Approximate values: calculated results with some random noise added.

Question: For the $\mathrm{Li_{Zn}}$-$\mathrm{V_{Zn}}$ complex in wurtzite zinc oxide (P6$_{3}$mc, hexagonal) (remark: a level of Li_Zn(0) may be missing; Li_Zn probably holds its hole too weakly here), what is the binding energy of the complex for neutral pair from neutral constituents (isolated defects minus complex) in approximate DFT-HSE06? Answer: about 0.92 eV.
Property: binding energy of the complex for neutral pair from neutral constituents (isolated defects minus complex); system: the $\mathrm{C_{Si}}$-$\mathrm{C_{Si}}$ complex in 3C-silicon carbide (F$\bar{4}$3m, cubic); approximate DFT-HSE06 value: about 0.0 eV.
The entry for the $\mathrm{Ge_{Si}}$-$\mathrm{Li_{i}}$ complex in low quartz (silica) records the approximate DFT-HSE06 binding energy of the complex for neutral pair from neutral constituents (isolated defects minus complex) as 1.59 eV.
The approximate DFT-HSE06 value of the binding energy of the complex for neutral pair from neutral constituents (isolated defects minus complex) for the $\mathrm{Ga_{Zr}}$-$\mathrm{Sr_{Zr}}$ complex in baddeleyite (zirconia) (remark: the host may rearrange around Ga_Zr–Sr_Zr(0); the host may rearrange around Sr_Zr(0)) is about 1.1 eV.
For the binding energy of the complex for neutral pair from neutral constituents (isolated defects minus complex) of Al on Ga's site next to interstitial F in InGaZnO4 (P2/m, an ordered alloy) (remark: Al_Ga–F_i can rearrange into a lower defect; F_i can rearrange into a lower defect), approximate DFT-HSE06 yields -0.1 eV.
For reference, the approximate DFT-HSE06 binding energy of the complex for neutral pair from neutral constituents (isolated defects minus complex) for the $\mathrm{Ge_{Al}}$-$\mathrm{V_{O}}$ complex in α-alumina (R$\bar{3}$c, rhombohedral) (remark: Ge_Al–v_O can rearrange into a lower defect) is 2.43 eV.
System: Al on Ge's site next to Al on Ge's site in rutile GeO2 (P42/mnm); functional: approximate DFT-HSE06; binding energy of the complex for neutral pair from neutral constituents (isolated defects minus complex): about 0.33 eV.
Note that the approximate DFT-HSE06 binding energy of the complex for neutral pair from neutral constituents (isolated defects minus complex) for the $\mathrm{Mg_{Hf}}$-$\mathrm{Ta_{Hf}}$ complex in hafnium oxide (Pca2$_{1}$, orthorhombic) (remark: the host may rearrange around Mg_Hf(0)) is 3.71 eV.
Turning to the $\mathrm{C_{N}}$-$\mathrm{Hf_{Si}}$ complex in β-silicon nitride, the approximate DFT-HSE06 binding energy of the complex for neutral pair from neutral constituents (isolated defects minus complex) amounts to about -0.7 eV.
The binding energy of the complex for neutral pair from neutral constituents (isolated defects minus complex) obtained with approximate DFT-HSE06 for the $\mathrm{B_{Ge}}$-$\mathrm{F_{i}}$ complex in alpha-germanium is 1.2 eV.
This section concerns Ta on Hf's site next to interstitial O in HfZrO4 (Pc, an ordered alloy) (remark: the host may rearrange around Ta_Hf–O_i(0)), whose binding energy of the complex for neutral pair from neutral constituents (isolated defects minus complex) in approximate DFT-HSE06 is about 2.00 eV.
For reference, the approximate DFT-HSE06 binding energy of the complex for neutral pair from neutral constituents (isolated defects minus complex) for As on Ge's site next to Ga on Ge's site in diamond-cubic Ge (Fd-3m) is about 1.12 eV.
According to approximate DFT-HSE06, the binding energy of the complex for neutral pair from neutral constituents (isolated defects minus complex) for the $\mathrm{Sn_{Ga}}$-$\mathrm{V_{Ga}}$ complex in IGZO (P2/m, monoclinic, ordered alloy phase) (remark: the host may rearrange around v_Ga(0); v_Ga can rearrange into a lower defect) equals 2.08 eV.
